Estimated by a model fitted to DFT

{"compound": "C", "space_group": "Fd-3m", "system": "Ge on C's site next to a vacancy of C", "method": "ML-HSE06", "remark": "shallow levels aren't counted", "transition level above valence band (0/-1) [eV]": 1.85}
{"compound": "α-alumina", "space_group": "R-3c, No. 167", "system": "defect pair of a Si substitutional on Al and an As substitutional on Al", "method": "ML-HSE06", "binding energy (positive if they attract) (As_Al(-2) + Si_Al(+1) → As_Al–Si_Al(-1)) [eV]": 1.18}
{"compound": "α-calcium fluoride", "system": "defect pair of a Nb substitutional on Ca and a C substitutional on Ca", "method": "ML-HSE06", "binding energy (positive if they attract) (C_Ca(-4) + Nb_Ca(-1) → C_Ca–Nb_Ca(-5)) [eV]": 1.71}
{"compound": "wurtzite AlN", "space_group": "P63mc", "system": "Be on Al's site next to Fe on Al's site", "method": "surrogate HSE06", "binding energy (positive if they attract) (Fermi level at the conduction band's bottom) [eV]": -0.43}
{"compound": "monoclinic HfO2", "space_group": "P21/c", "system": "Ca on Hf's site next to interstitial vanadium (V, which isn't a vacancy)", "method": "estimated HSE06", "binding energy (positive if they attract) (Ca_Hf(-2) + vanadium_i(+1) → Ca_Hf–vanadium_i(-1)) [eV]": 0.95}
{"compound": "α-quartz SiO2", "space_group": "P3221", "system": "Ag on Si's site next to interstitial H", "method": "surrogate HSE06", "binding energy (positive if they attract) (between neutral defects) [eV]": 6.39}
{"compound": "CdTe", "space_group": "F-43m", "system": "Sb migration by the interstitial mechanism, zinc-blende, charge +1", "method": "ML-estimated r2SCAN", "migration barrier [eV]": 0.56}
{"compound": "bulk 2H-molybdenum disulfide", "system": "Ta_i migration, 1+ charge state", "method": "estimated r2SCAN", "migration barrier [eV]": 1.49}
{"compound": "tetragonal tin monoxide", "system": "In_i migration, 1+ charge state", "method": "surrogate r2SCAN", "migration barrier [eV]": 0.81}
{"compound": "bulk 2H-tungsten diselenide", "system": "Sn_i migration, 1+ charge state", "method": "estimated r2SCAN", "migration barrier [eV]": 1.39}
{"compound": "gallium nitride (GaN)", "system": "defect pair of a Ga self-interstitial and a F substitutional on N", "method": "estimated HSE06", "binding energy (positive if they attract) (F_N(0) + Ga_i(+1) → F_N–Ga_i(+1)) [eV]": 1.75}
{"compound": "3C-SiC", "space_group": "F-43m", "system": "interstitial H next to interstitial Ni", "method": "estimated HSE06", "binding energy (positive if they attract) (H_i(+1) + Ni_i(+1) → H_i–Ni_i(+2)) [eV]": -0.21}
{"compound": "cubic Y2O3", "space_group": "Ia-3", "system": "F on O's site next to interstitial Mn", "method": "ML-predicted HSE06", "remark": "shallow levels aren't counted", "transition level above valence band (+2/+1) [eV]": 3.26}
{"compound": "zinc telluride (ZnTe)", "system": "diffusion of the C_Te-Va_Te complex, 2- charge state", "method": "ML-estimated r2SCAN", "migration barrier [eV]": 2.08}
{"compound": "rhombohedral yttrium oxyfluoride", "system": "Ru_i migration, 1+ charge state", "method": "estimated r2SCAN", "migration barrier [eV]": 1.98}
{"compound": "HfZrO4", "space_group": "Pc", "system": "Lu on Zr's site next to interstitial O, an ordered alloy", "method": "ML-HSE06", "binding energy (positive if they attract) (between neutral defects) [eV]": 0.7}
{"compound": "anatase titanium dioxide", "system": "Mn_i migration, 2+ charge state", "method": "ML-estimated r2SCAN", "migration barrier [eV]": 0.77}
{"compound": "C-type scandium oxide", "system": "defect pair of interstitial K and a Ca substitutional on Sc", "method": "estimated HSE06", "remark": "shallow levels aren't counted", "transition level above valence band (+1/0) [eV]": 0.44}
{"compound": "cubic BAs", "space_group": "F-43m", "system": "Sr on B's site next to interstitial Mn", "method": "ML-estimated HSE06", "binding energy (positive if they attract) (Sr_B(0) + Mn_i(+1) → Sr_B–Mn_i(+1)) [eV]": 0.72}
{"compound": "h-boron nitride", "system": "defect pair of a Zn substitutional on B and a F substitutional on N", "method": "surrogate HSE06", "remark": "shallow levels aren't counted", "transition level below conduction band (+1/0) [eV]": 1.8}
{"compound": "2H-WS2", "space_group": "P63/mmc", "system": "O on S's site next to Si on W's site", "method": "estimated HSE06", "remark": "shallow levels aren't counted", "transition level above valence band (-1/-2) [eV]": 0.73}
{"compound": "CuAu-I ordered InGaAs2", "space_group": "P-4m2", "system": "Be on Ga's site next to Mg on In's site, an ordered alloy", "method": "estimated HSE06", "remark": "shallow levels aren't counted", "transition level above valence band (0/-2) [eV]": 0.13}
{"compound": "monoclinic gallium oxide", "system": "defect pair of a N substitutional on O and a C substitutional on O", "method": "ML-HSE06", "binding energy (positive if they attract) (C_O(+4) + N_O(+1) → C_O–N_O(+5)) [eV]": 0.79}
{"compound": "magnesium oxide (MgO)", "system": "defect pair of a vacant Mg site and a Sr substitutional on Mg", "method": "ML-HSE06", "remark": "shallow levels aren't counted", "transition level below conduction band (+1/0) [eV]": 6.09}